Machine-learning estimates for real and hypothetical materials (not calculations).

Compound & Space group & Theory & Remark & Result \\
\hline
Ba₀.₅Pb₀.₅Zr₀.₅Ge₀.₅O₃/lead titanate heterojunction grown on Ca₀.₅Pb₀.₅HfO₃(001) & - & an ML model of a dielectric-dependent hybrid + spin-orbit coupling & this method failed a lab check & conduction-band edge of PbTiO₃ above that of Ba₀.₅Pb₀.₅Zr₀.₅Ge₀.₅O₃ -1.46 eV \\
non-crystalline K₇Sb₆₇Te₂₆ (at.%) & - & ML-r2SCAN+rVV10 & a learned potential made the glass & ρ 5.88 g cm⁻³ \\
boron arsenide (110) [F-43m] with an AlInP₂(112) [P-4m2] [zincblende (110)] overlayer & - & ML-r2SCAN+rVV10 & this method failed a lab check & work of separation per unit area 1.44 J/m2 \\
HoCuAsO & P4/nmm & ML-r2SCAN meta-GGA & - & formation enthalpy -1.94 eV/atom \\